Rough figures, taken from calculations and perturbed at random

Task: estimate the approximate HSE06 result for a V(O)-In(Hf) pair in monoclinic HfO2 (space group P2_1/c, monoclinic).
Answer: binding energy of the complex (In(Hf) (q = -1) + V(O) (q = 0) -> (In(Hf)–V(O)) (q = -1), positive means attraction) 1.65 eV

Q: What does approximate HSE06 give for a Zr(Al)-Ge(Al) pair in α-Al2O3 (space group R-3c, rhombohedral) (remark: some electrons of Ge_Al–Zr_Al(-3) may be the host's own)?
A: The binding energy of the complex (Ge(Al) (q = -2) + Zr(Al) (q = -1) -> (Ge(Al)–Zr(Al)) (q = -3), positive means attraction) is 1.15 eV.

Task: estimate the approximate HSE06 result for a B(Si)-Al(Si) pair in α-quartz SiO2 (space group P3_221, trigonal) (remark: the host may rearrange around Al_Si–B_Si(0)).
Answer: binding energy of the complex (Al(Si) (q = 0) + B(Si) (q = 0) -> (Al(Si)–B(Si)) (q = 0), positive means attraction) 1.79 eV

Q: What does approximate HSE06 give for a Cl(C)-Al(Si) pair in 4H-SiC?
A: The binding energy of the complex (neutral defects, positive means attraction) is 3.53 eV.

Q: What does approximate HSE06 give for a Zn(Si)-Ge(Si) pair in c-Si?
A: The binding energy of the complex (Fermi energy at mid-gap, positive means attraction) is 0.06 eV.

Q: What does approximate HSE06 give for a N(i)-C(Ga) pair in alpha-GaN?
A: The binding energy of the complex (C(Ga) (q = +1) + N(i) (q = +2) -> (C(Ga)–N(i)) (q = +3), positive means attraction) is 1.22 eV.